However they are worded, all statements below give machine-learned estimates of the named method's results, not calculations or measurements. Some random noise has been added.

Note that the ML-HSE06 pairwise binding energy for substitutional Cu on the In site and N at an interstitial site on neighbouring sites in zinc-blende InP (remark: all defects neutral) is about 1.5 eV.
In the case of the nearest-neighbour configuration of the Zr_Hf substitutional defect and H occupying one O site in monoclinic HfO2, the neutral-state binding energy from ML-HSE06 is about 0.6 eV.
The ML-HSE06 prediction for the pair dissociation energy (energy needed to split the neutral pair into isolated neutral defects) of In0.5Ga0.5As, with In and Ga in alternate (001) planes (the real alloy is mostly random) with the Mn-on-Ga substitution sitting right next to the Fe-on-In substitution is 0.6 eV.
The ML-HSE06 neutral complex binding energy for one In atom in place of a host W atom next to the Mo-on-W substitution in bulk 2H-WSe2 is 0.8 eV.
Modelling one Zr atom in place of a host Sc atom in the first coordination shell of an extra Fe atom between lattice sites in bixbyite Sc2O3 with ML-HSE06, one finds that the neutral-pair binding energy (positive when the pair is more stable than its separate neutral parts) is about 0.15 eV.
The table lists the ML-HSE06 binding energy (energy released when two neutral defects form a neutral pair) for a defect pair in monolayer MoSe2 with an empty Mo lattice site next to substitutional Fe on the Mo site as about 1.1 eV.
According to ML-HSE06, the binding energy for Bi occupying one Sr site as a nearest neighbour of Te on the O sublattice in SrTiO3 (remark: all defects neutral) equals 0.7 eV.
Result for the Mn_i defect and interstitial Cu side by side in bulk 2H-WSe2, ML-HSE06 level, pair binding energy (energy of the isolated neutral defects minus that of the neutral pair): about 0.02 eV.
Going by ML-HSE06, the pairing energy (isolated neutral defects minus neutral pair, positive if bound) for In0.5Ga0.5As, with In and Ga in alternate (001) planes (the real alloy is mostly random) with the Se_As substitutional defect sitting right next to an interstitial B atom should be about -0.03 eV.
We consider monoclinic HfO2 containing the P-on-O substitution and interstitial Pd as nearest neighbours, for which the ML-HSE06 binding energy (separated minus paired, all defects neutral) is about 3.9 eV.
For reference, the ML-HSE06 defect-pair binding energy for the nearest-neighbour pair of Na at an interstitial site and the S interstitial in fluorite CaF2 (remark: all defects neutral) is about 4.9 eV.
Using ML-HSE06, we find that the pair binding strength (energy by which the neutral pair lies below its separate neutral constituents) for the Ag interstitial paired with Te on the As sublattice at nearest-neighbour distance in zinc-blende AlAs is about 0.2 eV.
Within ML-HSE06, the binding energy (separated minus paired, all defects neutral) for monolayer MoTe2 with Ge on the Te sublattice sitting right next to the Co adatom comes to about 1.52 eV.
Turning to As on the O sublattice adjacent to In occupying one Zr site in monoclinic ZrO2, the ML-HSE06 neutral-pair binding energy amounts to 1.5 eV.
Within the ML-HSE06 approximation, the binding energy (drop in energy from two distant neutral defects to one neutral pair) for B substituting for Ti in the first coordination shell of the Br-on-O substitution in TiO2 (P42/mnm) takes the value 4.14 eV.
